Machine-learning estimates:

crystal, space group, system, method, remark, result
Zn3SeTe2 (100), Imm2, -, ML-DFT (r2SCAN), -, IP 5.59 eV
Al, Fm-3m, dilute Ti solute, ML-DFT (r2SCAN), -, solution energy relative to the elemental solute -1.15 eV
Fm-3m NaCl(100) on P-3m1 AgScS2(10-10), -, -, ML-r2SCAN+rVV10 with HSE06 band edges, -, E_v(NaCl) - E_v(AgScS2) -2.80 eV
TaAs9Pd16Ru, Ima2, "Ru/Ta site exchange, charge: 0", ML-DFT (r2SCAN), -, energy required to interchange two atoms on nearby lattice sites 0.48 eV
Zr3SiO8, I-42m, "substitutional vanadium impurity at the Zr site, optimal growth conditions for forming the defect", ML-r2SCAN with HSE06 band edges, further charges may be stable, defect formation energy E^f for a mid-gap Fermi level 0.66 eV
Sb, R-3m, isolated Ge solute atom, ML-r2SCAN+rVV10, -, solution energy relative to the elemental solute 0.27 eV
tin sulfide Sn6S7, Cmcm, -, ML-hybrid DFT (HSE06), -, estimated bandgap 0.78 eV
Y6Zr2AsP3PtS5 (111), Pm, -, ML-r2SCAN+rVV10, -, work function 3.48 eV
Cu2BeSiS4, P-42m, "Be on the Si site (BeSi), optimal growth conditions for forming the defect", ML-r2SCAN+rVV10 with HSE06 band edges, further charges may be stable, defect formation energy E^f for a mid-gap Fermi level 0.42 eV
amorphous Si0.5B0.2Ge0.18Mg0.12O1.78, -, -, ML-r2SCAN with HSE06's shift, a learned potential made the glass; this method failed a lab check, estimated Tauc gap 5.77 eV
Au2SiSe3, Cc, -, ML-r2SCANh, -, estimated bandgap 2.07 eV
Ag4HgGe2S7, Cc, -, ML-DFT (r2SCAN), -, estimated bandgap 0.98 eV
amorphous Zn0.48Sn0.37Ga0.15O1.445, -, -, ML-r2SCAN+rVV10, a learned potential made the glass, mass density 6.06 g/cm^3
orthorhombic Nb2C(100) on a hexagonal GaN(10-10) substrate, -, -, ML-r2SCAN+rVV10 with HSE06 band edges, this method failed a lab check, n-type SBH 0.88 eV
calcium zinc copper selenide Ca2Zn3Cu20Se40, P-31m, -, ML-hybrid DFT (HSE06), -, estimated bandgap 0.00 eV
C5H6IN3O2, P212121, -, ML-r2SCAN+rVV10, -, heat of formation -0.19 eV/atom
BaNdCuO2(BO3), P4bm, -, ML-DFT (r2SCAN), -, bulk modulus K 124 GPa
InAs/In0.25Al0.0625Ga0.6875Sb on GaSb(001), -, -, ML-HSE06 + spin-orbit coupling, this method failed a lab check, E_v(InAs) - E_v(In0.25Al0.0625Ga0.6875Sb) -0.65 eV
Zr32GeS31, P-1, -, ML-DFT (r2SCAN), -, estimated bandgap 0.00 eV
ZnGeAs2, I-42d, Ga on Ge's site, ML-hybrid DFT (HSE06), further charges may be stable, acceptor ionization energy (1−/0) 0.01 eV
In0.6875Al0.3125As/In0.0625Al0.9375As on Ge(001), -, -, ML-HSE06 + spin-orbit coupling, this method failed a lab check, E_v(In0.6875Al0.3125As) - E_v(In0.0625Al0.9375As) 0.56 eV
C10H13NO4, P-1, "interstitial N (N_i) diffusion, ion charge: 2, path: the easiest", ML-r2SCAN on a learned potential's paths, -, migration barrier 0.80 eV
PtSc2SiO6, P42/nmc, temperature: 300, ML-DFT (r2SCAN), -, "Tr(κ_L)/3 of the isotopically pure material at 300 K (BTE, r2SCAN functional) 8.7 W/m·K"
1L SnSe2 contacted by PdBi2, -, -, ML-r2SCAN+rVV10 with HSE06 band edges, this method failed a lab check, n-type SBH 0.08 eV
cubic PrN(100) on ferroelectric orthorhombic HfO2(110), -, -, ML-r2SCAN+rVV10 with HSE06 band edges, 4f levels left out, E_v(PrN) - E_v(HfO2) 2.59 eV
LaAlxY1−xO3 (x = 0.25)/LaxBi1−xInO3 (x = 0.5) heterojunction grown on PbZr0.5Ti0.5O3(001), -, -, an ML model of a dielectric-dependent hybrid + spin-orbit coupling, this method failed a lab check, E_v(LaAl0.25Y0.75O3) - E_v(La0.5Bi0.5InO3) -0.69 eV
"amorphous silicon magnesium oxynitride (Mg/(Si+Mg) = 0.18, N/(N+O) = 0.06)", -, -, ML-DFT (r2SCAN), a learned potential made the glass, form. energy -2.77 eV/atom
P-3m1 La2O2Se(0001) on F-43m BP(100), -, -, ML-r2SCAN+rVV10 with HSE06 band edges, -, E_v(La2O2Se) - E_v(BP) -1.43 eV
"amorphous Si–B–N (49 at.% Si, 13 at.% B and 38 at.% N, density 2.253 g/cm³)", -, -, ML-r2SCAN+rVV10, a learned potential made the glass, energy of formation from the elements -0.53 eV/atom
Li2Mg14Ge2Rh, P4/mmm, -, ML-DFT (r2SCAN), -, plasma energy ħω_p 4.69 eV
CrW on amorphous SiO2, -, -, ML-DFT (r2SCAN), a learned potential made the glass; this method failed a lab check, gate electrode EWF 4.13 eV
strontium gold antimonide SrAu2Sb2, P21/m, (11-2) slab, ML-r2SCAN+rVV10, -, surface energy per unit area 0.65 J/m^2